{"compound": "KSi3P3", "space_group": "Pbam", "system": "P vacancy", "method": "ML-r2SCAN with HSE06 band edges", "remark": "further charges may be stable", "(0/+) level relative to the valence band maximum [eV]": 0.85}
{"compound": "Hf2ZrO6", "space_group": "I41/amd", "system": "O vacancy", "method": "ML-DD-RSH-CAM", "remark": "further charges may be stable", "(0/+) level relative to the valence band maximum [eV]": 5.16}
{"compound": "Na₄SrN₂", "space_group": "R-3m", "system": "Naᵢ", "method": "ML-DD-RSH-CAM", "remark": "further charges may be stable", "(0/+) level relative to the valence band maximum [eV]": 1.95}
{"compound": "ordered Mg₀.₂₅Cd₀.₇₅Te", "space_group": "I-42m", "system": "In_Cd", "method": "ML-HSE06 hybrid DFT", "remark": "further charges may be stable", "(0/+) level relative to the valence band maximum [eV]": 1.95}
{"compound": "Mg₂SnGeP₄", "space_group": "Pmn2₁", "system": "Al_Mg", "method": "ML-r2SCAN with HSE06 band edges", "remark": "further charges may be stable", "(0/+) level relative to the valence band maximum [eV]": 1.99}
{"compound": "Na2Zn5S6", "space_group": "P-4m2", "system": "Al on Na's site", "method": "ML-HSE06 hybrid DFT", "remark": "further charges may be stable", "(0/+) level relative to the valence band maximum [eV]": 2.71}
{"compound": "Au2O(SeO3)2", "space_group": "Pba2", "system": "interstitial H", "method": "ML-HSE06 hybrid DFT", "remark": "further charges may be stable", "(0/+) level relative to the valence band maximum [eV]": 2.08}
{"compound": "Y₂GeWO₈", "space_group": "I-4", "system": "V_W", "method": "ML-HSE06 hybrid DFT", "remark": "further charges may be stable", "(0/+) level relative to the valence band maximum [eV]": 1.78}
{"compound": "CaSiO₃ (calcium metasilicate)", "space_group": "P2₁/c", "system": "La_Ca", "method": "ML-r2SCAN with HSE06 band edges", "remark": "further charges may be stable", "(0/+) level relative to the valence band maximum [eV]": 6.01}
{"compound": "Ga₂TeS₂", "space_group": "I4₁md", "system": "Te_Ga", "method": "ML-DD-RSH-CAM", "remark": "further charges may be stable", "(0/+) level relative to the valence band maximum [eV]": 1.12}
{"compound": "Sm₂O₃ (samarium oxide)", "space_group": "Ia-3", "system": "V_O", "method": "ML-r2SCAN meta-GGA", "remark": "further charges may be stable; 4f levels left out", "(0/+) level relative to the valence band maximum [eV]": 4.04}
{"compound": "GeSe₃S", "space_group": "P1", "system": "V_Ge", "method": "ML-DD-RSH-CAM", "remark": "further charges may be stable", "(0/+) level relative to the valence band maximum [eV]": 0.70}
{"compound": "double perovskite calcium orthotellurate", "system": "F_O", "method": "ML-r2SCAN with HSE06 band edges", "remark": "further charges may be stable", "(0/+) level relative to the valence band maximum [eV]": 3.90}
{"compound": "C₁₂H₁₀Dy₂O₁₆", "space_group": "P-1", "system": "Cl_O", "method": "ML-r2SCAN+rVV10 with HSE06 band edges", "remark": "further charges may be stable; 4f levels left out", "(0/+) level relative to the valence band maximum [eV]": 2.79}
{"compound": "BaO", "space_group": "P-6", "system": "Li on Ba's site", "method": "ML-PBE0", "remark": "further charges may be stable", "(0/+) level relative to the valence band maximum [eV]": 0.62}
{"compound": "ordered Mg₀.₂₅Cd₀.₇₅Se", "space_group": "P-43m", "system": "Dy_Cd", "method": "ML-HSE06 hybrid DFT", "remark": "further charges may be stable; 4f levels left out", "(0/+) level relative to the valence band maximum [eV]": 2.04}